Surrogate-model predictions for possibly hypothetical materials

Calculations on Sr13Re2Bi2H17ClO3 [Fmmm, orthorhombic] with ML-r2SCAN+rVV10 shifted to the HSE06 gap yield a photovoltaic efficiency limit of a 0.5 μm film from direct optical transitions of 21.4 %.

Calculations on AgBi(CO3)2 [C2/c, monoclinic] with ML-r2SCAN shifted to the HSE06 gap yield a photovoltaic efficiency limit of a 0.5 μm film from direct optical transitions of 0.0 %.

Calculations on HgNiO2 [R-3m] with ML-r2SCAN+U shifted to the HSE06 gap yield a photovoltaic efficiency limit of a 0.5 μm film from direct optical transitions of 5.5 %.

With ML-r2SCAN shifted to the HSE06 gap, we obtain for KCrUO6(NbO3) [P2_1/c, monoclinic] a photovoltaic efficiency limit of a 0.5 μm film from direct optical transitions of 0.6 %.

Calculations on RhPS [R3, rhombohedral] with ML-r2SCAN+rVV10 shifted to the HSE06 gap yield a photovoltaic efficiency limit of a 0.5 μm film from direct optical transitions of 10.5 %.

With ML-r2SCAN+rVV10 shifted to the HSE06 gap, we obtain for In2SnTe4 [Cccm, orthorhombic] a photovoltaic efficiency limit of a 0.5 μm film from direct optical transitions of 21.9 %.

Calculations on BaAs2Se4 [R-3m, rhombohedral] with ML-r2SCAN+rVV10 shifted to the HSE06 gap yield a photovoltaic efficiency limit of a 0.5 μm film from direct optical transitions of 21.6 %.

With ML-r2SCAN shifted to the HSE06 gap, we obtain for HoTa7O19 [P-1, triclinic] a photovoltaic efficiency limit of a 0.5 μm film from direct optical transitions of 0.0 %.

With ML-r2SCAN shifted to the HSE06 gap, we obtain for CsPd(SeO4)2 [P-1] a photovoltaic efficiency limit of a 0.5 μm film from direct optical transitions of 23.3 %.

With ML-r2SCAN+rVV10 shifted to the HSE06 gap, we obtain for C8H14N6S2Sr [P-1, triclinic] a photovoltaic efficiency limit of a 0.5 μm film from direct optical transitions of 0.0 %.

With ML-r2SCAN+U+rVV10 shifted to the HSE06 gap, we obtain for In3SnCl5 [P-1, triclinic] a photovoltaic efficiency limit of a 0.5 μm film from direct optical transitions of 14.4 %.

With ML-r2SCAN+U shifted to the HSE06 gap, we obtain for HgZnNiSi3O9 [P3] a photovoltaic efficiency limit of a 0.5 μm film from direct optical transitions of 0.0 %.

Calculations on AuGaZrO4 [Cm, monoclinic] with ML-r2SCAN shifted to the HSE06 gap yield a photovoltaic efficiency limit of a 0.5 μm film from direct optical transitions of 3.7 %.

With ML-r2SCAN shifted to the HSE06 gap, we obtain for Na3ZnF5 [P4/mbm, tetragonal] a photovoltaic efficiency limit of a 0.5 μm film from direct optical transitions of 0.0 %.

Calculations on K2Li2TiS4 [I-42m] with ML-r2SCAN+rVV10 shifted to the HSE06 gap yield a photovoltaic efficiency limit of a 0.5 μm film from direct optical transitions of 0.5 %.

With ML-r2SCAN+rVV10 shifted to the HSE06 gap, we obtain for C8H15Cl3CdN2 [Cc, monoclinic] a photovoltaic efficiency limit of a 0.5 μm film from direct optical transitions of 0.0 %.

With ML-r2SCAN shifted to the HSE06 gap, we obtain for SbNb7O19 [P-6c2] a photovoltaic efficiency limit of a 0.5 μm film from direct optical transitions of 0.8 %.

With ML-r2SCAN+rVV10 shifted to the HSE06 gap, we obtain for N10H14S2 [C2/c] a photovoltaic efficiency limit of a 0.5 μm film from direct optical transitions of 0.0 %.

Calculations on LaPtBi (lanthanum platinum bismuthide) [F-43m, cubic] with ML-r2SCAN+rVV10 shifted to the HSE06 gap yield a photovoltaic efficiency limit of a 0.5 μm film from direct optical transitions of 11.6 %.

Calculations on Na12Mg2Zn4Ge3Bi3 [P2_1, monoclinic] with ML-r2SCAN shifted to the HSE06 gap + spin-orbit coupling yield a photovoltaic efficiency limit of a 0.5 μm film from direct optical transitions of 7.1 %.

Calculations on K2NaScF6 [Fm-3m, cubic] with ML-r2SCAN shifted to the HSE06 gap yield a photovoltaic efficiency limit of a 0.5 μm film from direct optical transitions of 0.0 %.

Calculations on Li4InLu3O8 [R-3m] with ML-r2SCAN shifted to the HSE06 gap yield a photovoltaic efficiency limit of a 0.5 μm film from direct optical transitions of 0.1 %.

With ML-r2SCAN shifted to the HSE06 gap, we obtain for Li3CdH5 [I4/mcm, tetragonal] a photovoltaic efficiency limit of a 0.5 μm film from direct optical transitions of 0.0 %.

Calculations on Ba11LiC3N11 [P4_2/mnm, tetragonal] with ML-r2SCAN shifted to the HSE06 gap yield a photovoltaic efficiency limit of a 0.5 μm film from direct optical transitions of 20.4 %.